Estimated by a model fitted to DFT

4H-SiC in P6_3mc, no. 186, interstitial Ni (Ni_i) diffusion, q = +2 by ML-estimated r2SCAN → migration barrier 2.22 eV
Y3Al5O12 in Ia-3d, Ru migration by the interstitial mechanism, garnet, charge 0 by ML-estimated HSE06 → migration barrier 1.06 eV
C54 TiSi2 in Fddd, no. 70, migration of the P_Ti–Va_Ti pair by ML-estimated r2SCAN → migration barrier 3.51 eV
Si2N2O in Cmc21, Ru migration by the interstitial mechanism, orthorhombic, charge +2 by ML-estimated r2SCAN → migration barrier 0.87 eV
HfO2 in Pca21, N migration by the vacancy mechanism, polar orthorhombic, on O's site, paired with a vacancy of O, charge +1 by ML-estimated r2SCAN → migration barrier 1.24 eV
bixbyite Sc2O3 in Ia-3, no. 206, interstitial Sn (Sn_i) diffusion, q = +4 by ML-r2SCAN → migration barrier 2.2 eV
Si3N4 in P63/m, Pd migration by the interstitial mechanism, β-phase, charge +2 by surrogate r2SCAN → migration barrier 0.44 eV
diamond-cubic C in Fd-3m, no. 227, migration of the F_C–Va_C pair, q = -1 by ML-HSE06 → migration barrier 5.25 eV
ZnTe, interstitial Mg (Mg_i) diffusion, q = 0 by ML-r2SCAN → migration barrier 1.01 eV
Ge in Fd-3m, Ru migration by the interstitial mechanism, diamond-cubic, charge +2 by ML-r2SCAN → migration barrier 0.87 eV
MoS2 in P63/mmc, Cu migration by the interstitial mechanism, bulk 2H, charge +2 by ML-r2SCAN → migration barrier 0.58 eV
β-Ga2O3 in C2/m, no. 12, interstitial Ni (Ni_i) diffusion, q = +3 by ML-estimated r2SCAN → migration barrier 0.53 eV
rock-salt TiC in Fm-3m, no. 225, migration of the S_Ti–Va_Ti pair by ML-r2SCAN → migration barrier 4.95 eV
α-quartz SiO2 in P3_221, no. 154, interstitial Sc (Sc_i) diffusion, q = +3 by ML-r2SCAN → migration barrier 0.41 eV
AlAs in F-43m, Sn migration by the interstitial mechanism, zinc-blende, charge +1 by estimated r2SCAN → migration barrier 1.37 eV
corundum Al2O3 in R-3c, no. 167, migration of the C_O–Va_O pair, q = +2 by ML-estimated HSE06 → migration barrier 2.4 eV